ML-r2SCAN predicts that the (0001) surface of O$_{6}$SnSrW (P$\bar{3}$1c) (from the bulk band edges) has an ionization potential (IP) of 5.21 eV.
ML-HSE06 predicts that IrSb3S6 (P21/m) has a predicted E$_{g}$ of 1.21 eV.